compound; symmetry; case; theory; ionization potential [eV]
KBiTiVO6(010) slab; Pc, #7; from the bulk band edges; ML-hybrid DFT (HSE06); 5.84